Estimated by a model fitted to DFT

## V3Sn(100)/rhombohedral InSe(0001) stack
ML-r2SCAN+rVV10 results
remark: this method failed a lab check: work of separation
interfacial work of separation: 1.48 J m⁻²

## AgMg(110)/ζ-Fe2N-structured V2C(110) stack
ML-r2SCAN+rVV10 results
remark: this method has passed no lab check, and failed one on pairs that react
interfacial work of separation: 2.63 J m⁻²

## Fm-3m K2SiF6(110) on P31c Si3N4(10-10)
ML-r2SCAN+rVV10 results
interfacial work of separation: 1.15 J m⁻²

## TaN(10-10) [P-6m2]/Zr(10-11) stack
ML-r2SCAN+rVV10 results
interfacial work of separation: 3.79 J m⁻²

## RhTe(10-11)/hexagonal CdSe(11-20) stack
ML-r2SCAN+rVV10 results
remark: this method failed a lab check: work of separation
interfacial work of separation: 0.88 J m⁻²

## AlB2-type YSi2(10-10)/Zr(10-11) stack
ML-r2SCAN+rVV10 results
interfacial work of separation: 3.68 J m⁻²

## Ta2N(0001)/HoTl(110) stack
ML-r2SCAN+rVV10 results
interfacial work of separation: 3.39 J m⁻²

## Cmcm FeAl6(001) on I41/amd Sn(100)
ML-r2SCAN+rVV10 results
interfacial work of separation: 1.61 J m⁻²